Estimates from a network trained on simulations for known or invented materials (not first-principles results):

* Ag4F9Ni4O4Se (R-3, No. 148): ML-DFT-r2SCAN predicted energy gap 0.00 eV
* La3Ga2Ge (P-3m1): ML-DFT-r2SCAN bare plasma frequency ωpl 3.32 eV
* CaF6Sn (R-3, No. 148), Al substituting for Sn: ML-DFT-HSE06 (remark: further charges may be stable) ε(0/-1) − Ev 2.09 eV
* FeTa2Cl12 bilayer: ML-r²SCAN+rVV10 (remark: this method failed a lab check) energy per unit area required to separate the layers 0.213 J/m2
* Ir(001) on BeAl2O4(100) (olivine structure): ML-r²SCAN+rVV10 (remark: this method failed a lab check) reversible work per unit area to separate the interface into two free surfaces 2.05 J/m2
* Al2Se4Te (I4/m, No. 87), As substituting for Te: an ML model of the study of a defect (r²SCAN+rVV10, against HSE06's band edges) (remark: further charges may be stable) energy of formation of the defect with the Fermi energy at the gap centre, in the growth limit that favours it 0.80 eV
* glassy La–Hf–Nb–O (14.4 at.% La, 11 at.% Hf, 8.9 at.% Nb and 65.8 at.% O): ML-r²SCAN+rVV10 (remark: a learned potential made the glass) gravimetric density 6.74 g/cm3
* glassy Hf–Sc–La–O (16.5 at.% Hf, 11.4 at.% Sc, 8.8 at.% La and 63.3 at.% O): ML-r²SCAN with HSE06's shift (remark: a learned potential made the glass; this method failed a lab check) predicted Tauc gap energy ET 5.44 eV
* C2N3Na2Sc5 (C222_1, No. 20), neutral missing N atom, N-rich regime: ML-DFT-r2SCAN E_f 4.02 eV
* Ag2HfPd(101) surface (Pmmn, No. 59): ML-DFT-r2SCAN E_vac − EF 4.43 eV
* CuGa3Cr8Se16 (R-3m): ML-DFT-r2SCAN predicted energy gap 0.00 eV
* Ca2InLi5P4 (I-42m, No. 121): ML-DFT-r2SCAN static k value 16.3